Surrogate-model predictions for real and hypothetical materials.

| Compound | Space group | Case | Method | Remark | Result |
|---|---|---|---|---|---|
| intermetallic Sc4TcGa | P21/m | - | ML-r²SCAN | - | estimated band gap 0.00 eV |
| amorphous La57Ta26Ti17 oxide | - | - | ML-r²SCAN with HSE06's shift | a learned potential made the glass; this method failed a lab check | estimated Tauc gap 4.77 eV |
| Cu(111)–1L PdSe2 interface | - | - | ML-r²SCAN+rVV10 | - | unrelaxed work of separation 1.87 J/m² |
| Fe45B47Hf8 glass | - | - | ML-r²SCAN | a learned potential made the glass | density 7.87 g/cm³ |
| Pt2TiS6 | P-3m1 | carriers: electrons | ML-HSE06 with spin-orbit coupling where it matters, over all directions | - | mean electron effective mass 0.73 m_e |
| In0.125Al0.8125Ga0.0625As0.0625P0.9375/In0.25Al0.1875Ga0.5625As0.5Sb0.5 on Zn0.875Cd0.125Se(001) | - | - | ML-HSE06 + SOC | this method failed a lab check | hole barrier from the first layer into the second -1.36 eV |
| intermetallic Tc2FeAl3 | Pmmm | - | ML-r²SCAN | - | formation energy -0.33 eV/atom |
| intermetallic Lu2RhSn | P4/mmm | - | ML-r²SCAN+rVV10 | - | bulk modulus 93 GPa |
| In0.9375Ga0.0625P/In0.875Al0.125P on AlSb(001) | - | - | ML-HSE06 + SOC | this method failed a lab check | hole barrier from the first layer into the second 0.04 eV |
| silver scandium chromium oxide (AgScCr2O8) | I-4m2 | oxygen antisite on the silver site | ML-HSE06 | further charges may be stable | transition level above valence band (+1/0) 0.75 eV |
| 76.1SiO2-13.6Ga2O3-10.2ZrO2 glass (mol%) | - | - | ML-r²SCAN+rVV10 | a learned potential made the glass | formation energy -2.78 eV/atom |
| RuAl(110)/molybdite-type MoO3(100) interface | - | - | ML-r²SCAN+rVV10 with HSE06 band edges | - | electron barrier 0.34 eV |
| Cmcm SrSn(010) on P42/mnm CaAs2O6(100) | - | - | ML-r²SCAN+rVV10 | this method failed a lab check | work of separation 2.00 J/m² |
| Cr2O4F | Pnma | - | ML-r²SCAN and HSE06 | - | static dielectric constant 11.1 |
| Rb6SeI4 | R-3c | (11-20) facet | ML-r²SCAN+rVV10 | - | surface energy 0.19 J/m2 |
| 85.9TeO2-8.7Nb2O5-5.4WO3 glass (mol%) | - | - | ML-r²SCAN+rVV10 | a learned potential made the glass | density 5.50 g/cm³ |
| amorphous Al55W35Zr10 oxide | - | - | ML-r²SCAN+rVV10 | a learned potential made the glass | formation energy -2.79 eV/atom |
| strontium hafnium oxide (Sr2Hf3O8) | R-3m | 300 K | ML-r²SCAN | - | isotopically pure lattice thermal conductivity 8.6 W/(m K) |
| P4O7Se | Cmc21 | phosphorus self-interstitial, at the chemical potential limit most favorable to the defect | ML-r²SCAN with HSE06 band edges | further charges may be stable | formation energy with Fermi level in mid gap 4.38 eV |
| InNb4Na8AsS26 | C2/c | 300 K | ML-r²SCAN+rVV10 | - | isotopically pure lattice thermal conductivity 0.61 W/(m K) |
| tetragonal CoPt(001) on hexagonal CuScO2(11-22) | - | - | ML-r²SCAN+rVV10 with HSE06 band edges | this method failed a lab check | electron barrier 1.95 eV |
| GaN(000-1) covered by Hf2Ga3 | - | - | ML-r²SCAN | - | interface energy 0.34 J/m² |
| plumbous oxide | Fm-3m | nitrogen atom occupying an oxygen lattice site | ML-HSE06 | further charges may be stable | transition level above valence band (0/-1) 0.29 eV |
| copper mercury indium sulfide (CuHg2InS4) | Cmcm | - | ML-r²SCAN | - | mean lattice thermal conductivity with one isotope of each element at 300 K by the Boltzmann equation in r2SCAN 0.90 W/(m K) |
| TlCuS | P4/nmm | (102) surface, from the bulk band edges | ML-HSE06 | - | ionization energy 4.47 eV |
| gallium scandium oxide (GaScO3) | R-3c | - | ML-G0W0 with spin-orbit coupling | - | estimated band gap 6.29 eV |
| La3Pd9PtB2 | C2 | - | ML-r²SCAN | - | formation energy -0.74 eV/atom |
| CuLi2SiF8 | Cmmm | - | ML-r²SCAN | - | hole mass 18.0 m_e |
| intermetallic Zr3RhZn2 | P4/mmm | (111) facet | ML-r²SCAN | - | work function 3.76 eV |
| Co(0001)–1L antimonene interface | - | - | ML-r²SCAN+rVV10 | - | unrelaxed work of separation 1.45 J/m² |
| C13H10N4S | P21/m | - | ML-r²SCAN+rVV10 | - | shear modulus 5.1 GPa |
| Hg0.6875Zn0.1875Cd0.125Te/Hg0.625Cd0.375S0.125Te0.875 heterostructure (substrate: Hg0.5Cd0.5Te(001)) | - | - | ML-HSE06 + SOC | this method failed a lab check | electron barrier from the first layer into the second -0.09 eV |